ML-r2SCAN+rVV10 predicts that the (-311) face of WP2Se7 (No. 1) has an E_vac − E_VBM of 5.5 eV. ML-r²SCAN predicts that the (001) surface of Zn2Si9S20 (I-42m) has an E_vac − E_VBM of 6.3 eV. ML-r²SCAN gives the (100) face of NdScAl2O6 (No. 26) (remark: 4f levels left out) an E_vac − E_VBM of 6.0 eV. ML-r2SCAN+U predicts that the (10-10) face of CaCoOS (No. 186) has an E_vac − E_VBM of 5.1 eV. ML-r²SCAN gives the (001) surface of Cs2Hf2O5 (C2/m) an E_vac − E_VBM of 4.5 eV. ML-r²SCAN predicts that the (01-13) face of Pr2O3 (praseodymium sesquioxide) (No. 164) (remark: 4f levels left out) has an E_vac − E_VBM of 5.1 eV. ML-r²SCAN gives the (001) face of RbAl(SeO4)2 (No. 5) an E_vac − E_VBM of 6.2 eV. ML-r²SCAN predicts that the (0001) face of LiFeO2 (lithium iron(III) oxide) (No. 152) has an E_vac − E_VBM of 4.6 eV.